Calculated results with some random noise added

At the approximate HSE06 level, a pair made of a fluorine atom occupying an oxygen lattice site and a lithium atom occupying a zinc lattice site in wurtzite zinc monoxide (space group P63mc) (remark: a level of Li_Zn(0) may be missing; Li_Zn probably holds its hole too weakly here) shows a complex binding energy (positive = bound) for neutral defects of 3.38 eV.

At the approximate HSE06 level, a pair made of a gallium atom occupying a magnesium lattice site and the magnesium vacancy in magnesium monoxide (space group Fm-3m) shows a complex binding energy (positive = bound) for Ga(Mg)^+1 + V(Mg)^-2 ⇌ (Ga(Mg)-V(Mg))^-1 of 1 eV.